Estimates for ideal, clean interfaces

Task: estimate the ML-r2SCAN+rVV10 result for Hf$_{3}$Si$_{2}$ (110)/KCl (110) (remark: this method failed a lab check: work of separation).
Answer: ideal work of separation (W$_{sep}$) 0.69 J m⁻²